Estimates, from a fitted model

# ML-estimated lattice parameter c [angstroms]
NdCaAlS4 [#139]: 10.3
RbMgSb [#129]: 8.2
YbCdNiAs2 [P-3m1]: 8.3
Zn12AuCe2 [#125]: 7.2
FeAu2 [#123]: 5.4
Pr1.9Y0.1Mn3Cu9P7 [P-6]: 3.51
CaOs5 [#191]: 4.58
CeNi3Li2 [P6/mmm]: 3.93
Gd2Y2In [#127]: 5.7
AgHoCl6 [R-3]: 14.0
Sr3MgSb2O9 [#194]: 12.2
Ta7Ru6O8 [#175]: 7.2
PtO0.78Se0.22 [#129]: 6.7
Ag2SeI4 [#121]: 13.8
Li2TePbO6 [#146]: 15.0
Ti2NiO3F [#139]: 9.5
ZrCoAs [#189]: 3.87
HoMo2Si2 [P4/mbm]: 5.9
Ba3PbNiO6 [#167]: 14.9
NdGa3As [I4mm]: 11.8
Cs3GdF6 [#139]: 10.5
AgEuTi [#194]: 6.9
Ni2Ti [#194]: 7.4
Gd3Si4Ni29B10 [#129]: 6.6